A fitted model's guesses for real and hypothetical materials.

[ML-r2SCAN+rVV10] Cd2AsCl (Cmmm), (131) surface: ionization energy = 5.45 eV